Estimated by a model fitted to DFT

| Crystal | Functional | W_sep [J/m2] |
|---|---|---|
| Os (0001) grown on TaB (111) | ML-r2SCAN+rVV10 | 5.6 |